Surrogate-model predictions

| Formula | Theory | Remark | Work of separation [J/m²] |
|---|---|---|---|
| Pnnm InS(101) on Fddd Ag2SeO4(001) | ML-predicted r²SCAN+rVV10 | - | 0.97 |
| Hf2Si(101)/ZrMo2(100) | ML-predicted r²SCAN+rVV10 | - | 4.23 |
| AgMg(110) coating on TaN(10−11) (ε-TaN structure) | ML-predicted r²SCAN+rVV10 | this method has passed no lab check, and failed one on pairs that react | 2.21 |
| Os(0001) coating on TiSi2(111) (C54 structure) | ML-predicted r²SCAN+rVV10 | this method has passed no lab check, and failed one on pairs that react | 4.14 |
| P21/c Ba3P14(010) on Fm-3m NaI(100) | ML-predicted r²SCAN+rVV10 | - | 0.2 |
| FeNi3(111)/Li(111) | ML-predicted r²SCAN+rVV10 | - | 2.27 |
| Ba2CaWO6(110)/PbSe(100) | ML-predicted r²SCAN+rVV10 | - | 1.02 |
| Fd-3m LaNi2(100) on P6/mmm ScB2(11-20) | ML-predicted r²SCAN+rVV10 | - | 3.49 |